film of CaSO$_4$(100) on Bi$_4$Si$_3$O$_{12}$(100) by ML-r2SCAN+rVV10 (remark: this method failed a lab check) => separation work 0.60 J m-2
I4/m Ti5Te4(110) on P-6m2 WN(10-10) by ML-r2SCAN+rVV10 (remark: this method failed a lab check) => separation work 1.08 J m-2
film of Ni$_3$Sn$_4$(100) on Ba$_2$ZnO$_3$(001) by ML-r2SCAN+rVV10 (remark: this method failed a lab check) => separation work 1.39 J m-2
film of CdSnAs$_2$(110) on HgCdTe$_2$(001) [zincblende (100)] by ML-r2SCAN+rVV10 (remark: this method failed a lab check) => separation work 0.40 J m-2